Estimates, from a fitted model

For each compound: ML-estimated modulus of rigidity [GPa]; ML-estimated thermal expansion coefficient [10⁻⁶/K]
Mg$_3$In$_2$Si$_3$O$_{12}$ is 75 7.0
Im-3m VMoS is 85 9.2
Nb$_2$PtC is 108 6.9
NaTa2VO8 is 49.5 6.9
DyCuAgSe$_3$ is 22.0 13.0
SrY$_2$Al$_2$O$_7$ is 109 9.0
C2/c Eu$_2$WO$_6$ is 63 7.6
Mg$_{0.96}$Mn$_{0.04}$O$_2$H$_2$ is 36.7 14.7
Fm-3m Zn$_2$Si is 49.1 14.1
Ti$_{0.85}$Nb$_{0.15}$C$_{0.98}$ is 198 8.0
GeH$_4$CN$_2$ is 9.4 22.7
ScBr3 is 10.0 23.6
SrMgS2 is 38.0 14.2
Eu$_{0.92}$Ba$_{0.08}$O is 53 15.3
Cs2CdIBr3 is 5.4 32.1
molybdenum monocarbide is 238 4.9
Ca3AgIBr6 is 8.8 25.8
CaMgF4 is 35.6 13.1
Al$_6$P is 40.0 14.0
Br1.2Cl0.8O5 is 9.6 43.4
Bi$_{0.33}$Sb$_{1.67}$Te$_3$ is 19.3 16.5
CaCo2 is 36.0 14.8
Sm$_4$Be$_2$GeO$_{10}$ is 66 8.3
CuNiMo is 85 10.0
Cd2Sn is 16.3 21.5
Ce$_2$Al$_4$Ga$_4$Ru$_3$ is 60 11.6
Pt$_2$Zr$_3$ is 38.7 10.1
tribarium diantimonide is 15.2 17.7
BaPrFeO$_4$ is 58 10.5
Er3Ta4Cr2SbO20 is 87 6.2
Fd-3m HfTa$_2$ is 44.1 5.6
BaF$_3$Rb is 17.4 22.9